ML estimates for materials that may not exist (not simulated directly)

We ran ML-HSE06 hybrid DFT on Mg₂Cd₅As₁₁P₃ (#43) and found that its predicted band gap is 1.4 eV.

When C3H3CsI2O3S (P21/c) is calculated with ML-r2SCAN+rVV10, the mean electron mass is 4 electron masses.

We ran ML-r2SCAN meta-GGA on AgSnP3O10 (R3) (at 300 K) and found that its isotopically pure lattice thermal conductivity is 1.3 W/(m K).

When Ti₂GeO₆ (#150) is calculated with ML-r2SCAN+rVV10, the hole mass is 3.2 m_e.

When the Cr₃B₄–β-Ga₂O₃(100) interface is calculated with ML-r2SCAN with HSE06 band edges (remark: this method failed a lab check), the electron barrier is 0.3 eV.

We ran ML-r2SCAN+rVV10 on amorphous Hf₀.₅₁Al₀.₃₆Y₀.₁₃O₁.₇₅₅ (remark: a learned potential made the glass) and found that its density is 7.1 g/cm³.

We ran ML-r2SCAN meta-GGA on Mg₃SnTe₄ (#123) and found that its electronic permittivity by r2SCAN is 16.

When In2AlMoO6 (R3) is calculated with ML-HSE06 hybrid DFT, the predicted band gap is 1.8 eV.

We ran ML-r2SCAN+rVV10 with HSE06 band edges on InSe(0001) (P6̄m2) with a Hf₃Si₂(110) overlayer (remark: this method failed a lab check) and found that its electron barrier is 0.7 eV.

We ran ML-r2SCAN+rVV10 on Fm-3m Li2O(111) on P-3m1 SnS2(0001) (remark: this method failed a lab check) and found that its work of separation is 0.3 J/m².

We ran ML-r2SCAN meta-GGA on MgFe₂SiO₆ (#63) and found that its predicted band gap is 1.5 eV.

We ran ML-r2SCAN meta-GGA on Y2Hf6Sb2WAu4 (P-62m) and found that its plasma frequency is 2.5 eV.

When a (110)-oriented surface of ZrCoBi (#216) (from the bulk band edges) is calculated with ML-r2SCAN meta-GGA, the ionization potential is 4.2 eV.

We ran ML-r2SCAN+rVV10 on Ba2CaHfS5 (Cmc21) (remark: without LO-TO splitting) and found that its top optical phonon is 372 cm⁻¹.

When a (010)-oriented surface of ZrBe₁₂I₂ (#5) is calculated with ML-r2SCAN meta-GGA, the surface energy is 0.6 J/m².

We ran ML-HSE06 + SOC on the GaAs/Al₀.₅₆₂₅Ga₀.₄₃₇₅As₀.₄₃₇₅P₀.₅₆₂₅ heterojunction grown on GaAs(110) (remark: this method failed a lab check) and found that its hole barrier from the first layer into the second is 0.5 eV.

We ran ML-r2SCAN meta-GGA on the Cu–Au antisite pair in CuAu₂Zn (#123) (charge: 0) and found that its energy to exchange two nearby atoms is 0.1 eV.

We ran ML-r2SCAN meta-GGA on a (101̄0)-oriented surface of BaMgMo₃O₈ (#186) and found that its surface energy is 1.3 J/m².

When SrTi₇Ta₈C₁₆ (#2) is calculated with ML-r2SCAN meta-GGA, the predicted band gap is 0.0 eV.

When K₃Na₄La₃Nb₃HO₁₆ (#129) is calculated with ML-HSE06 hybrid DFT, the electronic permittivity is 3.2.

We ran ML-r2SCAN meta-GGA on Li₂Sr₄Si₈O₂₁ (#2) and found that its shear modulus is 38 GPa.

When a (101̄0)-oriented surface of CaMgGe (#189) (from the bulk band edges) is calculated with ML-r2SCAN meta-GGA, the ionization potential is 2.6 eV.

When amorphous Ti0.87Al0.13O1.94 is calculated with ML-r2SCAN+rVV10 (remark: a learned potential made the glass), the density is 3.8 g/cm³.

We ran ML-DFT-LDA on Fe₃CrN₄ (#115) and found that its shear modulus is 70 GPa.

We ran ML-r2SCAN meta-GGA on the BaGe–InP(001) interface and found that its interface energy is -0.4 J/m².

We ran ML-r2SCAN+U and HSE06 on K2Sr6Ca2Ge2O21 (R3m) and found that its static permittivity is 12.

When a film of hexagonal BN(0001) on LaSeF(101̄0) is calculated with ML-r2SCAN+rVV10 (remark: this method failed a lab check), the work of separation is 0.3 J/m².

We ran ML-r2SCAN+rVV10 with HSE06 band edges on CaTiO₃(010) with a ScPt₃(111) overlayer (remark: this method failed a lab check) and found that its electron barrier is 0.5 eV.

We ran ML-HSE06 hybrid DFT on a P-for-Si substitution in half-Heusler LiAlSi (remark: further charges may be stable) and found that its transition level above valence band (0/-1) is 0.7 eV.

We ran ML-r2SCAN meta-GGA on KP₂IO₈ (#12) and found that its mean electron mass is 1.3 electron masses.

We ran ML-r2SCAN+rVV10 on a (011̄8)-oriented surface of Li₂Hf₃O₇ (#146) and found that its surface energy is 1.5 J/m².

We ran ML-HSE06 + SOC on In0.4375Ga0.5625As0.5625P0.4375/GaAs0.9375P0.0625 on GaAs(110) (remark: this method failed a lab check) and found that its hole barrier from the first layer into the second is 0.0 eV.